* As4O9Sn3 (R3m, rhombohedral), temperature: 300: ML-r2SCAN mean lattice thermal conductivity with one isotope of each element at 300 K by the Boltzmann equation in r2SCAN 1.06 W/(m K)
* Au(111)/SnO monolayer junction: ML-r2SCAN+rVV10 unrelaxed work of separation 1.12 J/m²
* BaSnO3–KTa0.5Sb0.5O3 heterointerface grown on BaTiO3(001): an ML model of a dielectric-dependent hybrid + spin-orbit coupling (remark: this method failed a lab check) electron barrier from the first layer into the second 1.45 eV
* VCo2Ga deposited on Si(110), with segregated Er: ML-r2SCAN with HSE06 band edges (remark: this method failed a lab check; 4f levels left out) electron barrier 0.28 eV
* B5BrO10SnSr2 (C2/c, monoclinic): ML-r2SCAN hole mass 3.8 m_e
* melt-quenched amorphous S-As-Si-Ge (27 at.% As, 23 at.% Si and 20 at.% Ge, balance S): ML-HSE06 (remark: a learned potential made the glass) estimated gap without tail states 1.97 eV
* PdC8Ir2Br2H10W2 (P-1, triclinic): ML-HSE06 estimated band gap 1.85 eV
* AlLi11Ni3Sb8Sr (P2/m, monoclinic): ML-r2SCAN plasma frequency 2.81 eV
* WMoSe4 (tungsten molybdenum selenide) (Cmc21, orthorhombic), (010) face: ML-r2SCAN+rVV10 ionization potential 5.23 eV
* melt-quenched amorphous tellurium lanthanum titanium oxide (Te0.64La0.31Ti0.05O1.845): ML-r2SCAN+rVV10 (remark: a learned potential made the glass) Young's modulus 46.7 GPa
* Ag2GeTe4Zn (Pc, monoclinic), carriers: electrons: ML-HSE06 with spin-orbit coupling where it matters, over all directions electron effective mass 0.190 m_e
* AsCa2Cl (R-3m, rhombohedral): ML-HSE06+D3 estimated band gap 2.07 eV
* F6InLiSi (P312, trigonal): ML-r2SCAN electronic permittivity by r2SCAN 2.30
* Al (Fm-3m), dilute Te solute: ML-r2SCAN heat of solution from its element 1.79 eV
* Ca in Cu at 800 K: ML-r2SCAN free energy of segregation to grain boundaries -1.33 eV
* BaV4O11 (barium vanadium oxide) (Cmc21, orthorhombic): ML-r2SCAN+U bulk modulus 45.1 GPa
* a-Ta-Si-Ca-Y (20 at.% Si, 12 at.% Ca and 9 at.% Y, balance Ta): ML-r2SCAN (remark: a learned potential made the glass) formation energy -0.03 eV/atom
* Cu2MgSiTe4 (I-42m, tetragonal), Sb at the Te position, at the chemical potential limit most favorable to the defect: ML-r2SCAN+rVV10 with HSE06 band edges (remark: further charges may be stable) formation energy with Fermi level in mid gap 1.08 eV
* Ge2NiO8 (C2/m, monoclinic): ML-r2SCAN+U+rVV10 and PBEsol+U electronic permittivity 5.18
* In2Se5 (indium selenide) (C2/m, monoclinic): ML-HSE06 estimated band gap 1.54 eV
* AlAs0.5Sb0.5/Al0.75Ga0.25As0.75P0.25 on InP(001): ML-HSE06 + spin-orbit coupling (remark: this method failed a lab check) electron barrier from the first layer into the second -0.32 eV
* NaTa0.25Nb0.75O3–SrZr0.75Ti0.25O3 heterointerface grown on La0.5Bi0.5Al0.25In0.75O3(001): an ML model of a dielectric-dependent hybrid + spin-orbit coupling (remark: this method failed a lab check) electron barrier from the first layer into the second 1.11 eV
* PbZrO3–LaAl0.5Y0.5O3 heterointerface grown on Ba0.5Pb0.5TiO3(001): an ML model of a dielectric-dependent hybrid + spin-orbit coupling (remark: this method failed a lab check) electron barrier from the first layer into the second 2.67 eV
* I4/mmm WSi2(101) deposited on Fm-3m Rh(100): ML-r2SCAN+rVV10 (remark: this method failed a lab check) work of separation 5.01 J/m²